| Crystal | Functional | Remark | Result |
|---|---|---|---|
| Al0.9375Ga0.0625As0.8125P0.1875/GaP grown on GaAs(001) | ML-HSE06 + spin-orbit coupling | this method failed a lab check | valence band step from GaP to Al0.9375Ga0.0625As0.8125P0.1875 -0.33 eV |
| In0.3125Ga0.6875As0.4375P0.125Sb0.4375/InGaSb (6.25% In) grown on GaSb(001) | ML-HSE06 + spin-orbit coupling | this method failed a lab check | valence band step from In0.0625Ga0.9375Sb to In0.3125Ga0.6875As0.4375P0.125Sb0.4375 -0.20 eV |
| Hg0.625Zn0.0625Mg0.3125S/AlAs on Zn0.625Cd0.375Se(001) | ML-HSE06 + spin-orbit coupling | this method failed a lab check | valence band step from AlAs to Hg0.625Zn0.0625Mg0.3125S -0.73 eV |
| Si0.375Ge0.53125Sn0.09375/Zn0.625Cd0.375S0.375Se0.625 grown on Si0.71875Ge0.28125(110) | ML-HSE06 + spin-orbit coupling | this method failed a lab check | valence band step from Zn0.625Cd0.375S0.375Se0.625 to Si0.375Ge0.53125Sn0.09375 1.51 eV |
| Sn/AlAs0.5625P0.4375 on Si0.75Ge0.25(001) | ML-HSE06 + spin-orbit coupling | this method failed a lab check | valence band step from AlAs0.5625P0.4375 to Sn 1.52 eV |
| InAlAs (43.75% In)/GaPSb (43.75% Sb) grown on GaAs(001) | ML-HSE06 + spin-orbit coupling | this method failed a lab check | valence band step from GaP0.5625Sb0.4375 to In0.4375Al0.5625As -0.50 eV |
| In0.375Ga0.625P/GaAs0.75Sb0.25 on GaAs0.75P0.25(001) | ML-HSE06 + spin-orbit coupling | this method failed a lab check | valence band step from GaAs0.75Sb0.25 to In0.375Ga0.625P -0.90 eV |
| InGaAs (25% In)/CdS grown on InP(001) | ML-HSE06 + spin-orbit coupling | this method failed a lab check | valence band step from CdS to In0.25Ga0.75As 1.43 eV |
| AlAs0.125Sb0.875/In0.1875Al0.6875Ga0.125As0.5625Sb0.4375 on InP(001) | ML-HSE06 + spin-orbit coupling | this method failed a lab check | valence band step from In0.1875Al0.6875Ga0.125As0.5625Sb0.4375 to AlAs0.125Sb0.875 0.25 eV |
| AlAs/InAlSb (25% In) grown on In0.1875Al0.8125Sb(001) | ML-HSE06 + spin-orbit coupling | this method failed a lab check | valence band step from In0.25Al0.75Sb to AlAs -0.36 eV |
| Mg0.125Cd0.125Zn0.75O/Mg0.0625Cd0.1875Zn0.75O on GaN(0001) | ML-HSE06 + spin-orbit coupling | this method failed a lab check | valence band step from Mg0.0625Cd0.1875Zn0.75O to Mg0.125Cd0.125Zn0.75O -0.07 eV |
| In0.75Al0.0625Ga0.1875As/GaAsP (25% P) grown on Ge(110) | ML-HSE06 + spin-orbit coupling | this method failed a lab check | valence band step from GaAs0.75P0.25 to In0.75Al0.0625Ga0.1875As 0.39 eV |